# Surrogate-model predictions (not calculations)

Y2FeIn8 in P4/mmm, Y migration by the interstitial mechanism, path: the easiest; ML-r2SCAN on a learned potential's paths; barrier height for migration 1.01 eV
ZnRuO4 in P2/c, Zn vacancy diffusion, ion charge: 2, path: the easiest; ML-r2SCAN on a learned potential's paths; barrier height for migration 1.20 eV
YErFe4Co4B2 in Cmm2, B migration by the vacancy mechanism, path: the easiest; ML-r2SCAN on a learned potential's paths; barrier height for migration 2.20 eV
Sr2Sn in R-3m, Sr migration by the interstitial mechanism, path: the easiest; ML-r2SCAN+rVV10 on a learned potential's paths; barrier height for migration 0.45 eV
IrNi3 in I4/mmm, Ni vacancy diffusion, path: the easiest; ML-r2SCAN on a learned potential's paths; barrier height for migration 1.23 eV
MgGeN2 in R-3m, Mg vacancy diffusion, ion charge: 2, path: the easiest; ML-r2SCAN on a learned potential's paths; barrier height for migration 1.56 eV
CoMo7 in Fm-3m, interstitial Mo (Mo_i) diffusion, path: the easiest; ML-r2SCAN on a learned potential's paths; barrier height for migration 0.35 eV
BaLaAgTe3 in Cmcm, Ag vacancy diffusion, ion charge: 1, path: the easiest; ML-r2SCAN+rVV10 on a learned potential's paths; barrier height for migration 1.38 eV